Sr2SiSe2S2 [P21/m, no. 11], (010) surface, from the bulk band edges | ML-HSE | VBM depth below vacuum 5.94 eV
amorphous Ta43Si43Mg14 oxide | ML-r²SCAN (remark: a learned potential made the glass) | E_form -2.94 eV per atom
a-Hf21Al20.2O31.7N27 | ML-r²SCAN (remark: a learned potential made the glass) | static relative permittivity ε_r 17.0
ScIr on AlGaN2(0001) | ML-r²SCAN | areal energy density of the interface 1.21 J/m²
Zr3TiO8 [P-43m] | ML-r²SCAN | high-frequency dielectric constant ε_∞ 5.37
ZnAgMg3 [Cmcm, no. 63] | ML-r²SCAN | bare plasma frequency ω_pl 6.99 eV
KAuO2(001)/Au(100) | ML-r²SCAN+rVV10 (remark: this method failed a lab check) | W_sep 0.52 J/m²
double perovskite NbInCa2O6 | ML-r²SCAN (remark: without LO-TO splitting) | highest Γ-point phonon frequency 779 cm-1
LaV2Fe9 [R-3m] | ML-r²SCAN | bare plasma frequency ω_pl 2.77 eV
a-In-As-Ge-Te (27 at.% As, 19 at.% Ge and 3 at.% Te, balance In) | ML-r²SCAN+rVV10 (remark: a learned potential made the glass) | density ρ 6.33 g/cm^3
LiZnNbO4 [Imma], neutral O vacancy, O-rich | ML-r²SCAN | formation energy E_f 5.17 eV
Hf3CuGe3 [C2/m] | ML-r²SCAN | bare plasma frequency ω_pl 2.82 eV
Ag4Ga4Cd4Te3S9 [I4/mcm, no. 140] | ML-r²SCAN | formation energy from the elements -0.56 eV per atom
Sn [I41/amd, no. 141], dilute La impurity | ML-r²SCAN | dissolution energy from the elemental solute -1.61 eV
Fe4Mn4F25 [P1, no. 1] | ML-HSE | estimated band-gap energy 2.55 eV
amorphous Ta67Si27Y6 oxide | ML-r²SCAN+rVV10 (remark: a learned potential made the glass) | E_form -3.05 eV per atom
wurtz-stannite CdAg2GeS4, Cd-site In | ML-HSE (remark: further charges may be stable) | (+/0) thermodynamic transition level above the valence band edge 1.72 eV
Ce2La10Ge3Al2Sn7O42 [P-3m1, no. 164] | ML-r²SCAN | bulk modulus B 186 GPa
Hg2CrTi3Hf3O18 [P42nm, no. 102] | ML-r²SCAN+U | modulus of rigidity 73 GPa
Bi2AsO5 [P-1, no. 2], (100) surface | ML-r²SCAN | VBM depth below vacuum 5.51 eV
AlAu3N4 [Cm, no. 8], V_{N} migration, ion charge: -3, path: the easiest | ML-r²SCAN on a learned potential's paths | migration energy barrier 1.55 eV
TiB2Te5 [R-3m, no. 166] | ML-r²SCAN, quasi-harmonic to first order | mean linear thermal expansion coefficient at 300 K from r2SCAN 13.4 10⁻⁶/K
BaTe(100)/GeSb2Te4(0001) heterojunction | ML-r²SCAN+rVV10 with HSE06 band edges | barrier height for holes going from BaTe to GeSb2Te4 -0.18 eV
CuNb3C2S2 [R-3m, no. 166], (0001) surface | ML-r²SCAN | E_vac − E_F 4.07 eV